Crystal; Symmetry; Method; Ionisation energy [eV]
Fe2Li2FrRb3F12(102) surface; P4/nmm; ML-DFT (r2SCAN); 5.6
CdCeCsSe3(110) surface; Cmcm; ML-DFT (r2SCAN); 3.0
MgCu2GeTe2Se2(100) surface; C2; ML-r2SCAN+rVV10; 4.9
TiZr2N4(100) surface; Pnma; ML-DFT (r2SCAN); 5.3